Learned estimates of DFT results for known or invented materials (not simulated directly)

| compound | symmetry | method | result |
|---|---|---|---|
| Cu(N2H4)(BH4) | Cc | ML-r2SCAN+rVV10 | hole eff. mass 2.82 mₑ |
| Cd4ZnTe5 | R3m, #160 | ML-r2SCAN+rVV10 | hole eff. mass 0.66 mₑ |
| Cr3RhPb3O10 | Imm2, #44 | ML-r2SCAN+U | hole eff. mass 2.35 mₑ |
| LiMgTiNbO6 | R3, #146 | ML-r²SCAN | hole eff. mass 3.7 mₑ |
| RbLiCo4Cu2F14 | Cmmm, #65 | ML-r2SCAN+U | hole eff. mass 12.3 mₑ |
| C8H20Cd4N2S18P4 | P-1 | ML-r2SCAN+rVV10 | hole eff. mass 7.4 mₑ |
| SnH18C10S2O | P-1, #2 | ML-r2SCAN+rVV10 | hole eff. mass 5.8 mₑ |
| Ga2NiF8 | Imm2, #44 | ML-r2SCAN+U+rVV10 | hole eff. mass 13.8 mₑ |
| MgSi2As2Se5O5 | P2_1/c, #14 | ML-r2SCAN+rVV10, averaged at 300 K | average hole effective mass 2.18 mₑ |
| Cs4YP3O11 | C2/m | ML-r²SCAN | hole eff. mass 12.0 mₑ |
| ZrTi2Co4As4 | I-42m, #121 | ML-r²SCAN | hole eff. mass 2.60 mₑ |
| NaBiUMoO8 | I-4, #82 | ML-r²SCAN | hole eff. mass 1.98 mₑ |
| LiGe2(SO3)2(OH)·H2O | P-1, #2 | ML-r2SCAN+U+rVV10 | hole eff. mass 3.00 mₑ |
| KLiSeO3·2H2O | P1, #1 | ML-r²SCAN | hole eff. mass 6.1 mₑ |
| Sc8MnTe9Se4 | Pnma | ML-r2SCAN+rVV10 | hole eff. mass 0.74 mₑ |
| RbCaTl2AuI6 | P-1 | ML-r2SCAN+rVV10 | hole eff. mass 1.43 mₑ |
| KC3O3N3H3Cl | P6_3/mmc, #194 | ML-r²SCAN | hole eff. mass 6.3 mₑ |
| Rb8ZrMo6O24 | C2/m | ML-r²SCAN | hole eff. mass 23.3 mₑ |
| Ge4Si5O18 | C2, #5 | ML-r²SCAN | hole eff. mass 10.9 mₑ |
| La(SeO3)F | P-1, #2 | ML-r²SCAN | hole eff. mass 3.20 mₑ |
| ZrTaSiBO8 | P-4m2, #115 | ML-r²SCAN | hole eff. mass 2.46 mₑ |
| Ra2Pb(OH)8 | Fdd2 | ML-r²SCAN | hole eff. mass 8.5 mₑ |
| CH4O2B2 | P2_12_12_1, #19 | ML-r2SCAN+rVV10 | hole eff. mass 6.5 mₑ |
| Ba2ZrF8 | I-42m, #121 | ML-r²SCAN | hole eff. mass 13.6 mₑ |
| KHC4O4F2 | Pbcm | ML-r2SCAN+rVV10 | hole eff. mass 6.5 mₑ |
| YFe2ScO6 | R3 | ML-r²SCAN | hole eff. mass 3.8 mₑ |
| RbNaCeCl6 | R-3, #148 | ML-r2SCAN+rVV10 | hole eff. mass 14.2 mₑ |
| Nb4NiHgBi2O15 | Cc, #9 | ML-r²SCAN | hole eff. mass 6.2 mₑ |
| SrTa2S6 | C2/m | ML-r2SCAN+rVV10 | hole eff. mass 0.87 mₑ |
| K2ThV2O8 | P-3, #147 | ML-r²SCAN | hole eff. mass 9.9 mₑ |
| Rb3GaSe3 | P21/c | ML-r2SCAN+rVV10 | hole eff. mass 7.1 mₑ |
| NiCO4 | P2_1, #4 | ML-r2SCAN+U | hole eff. mass 9.6 mₑ |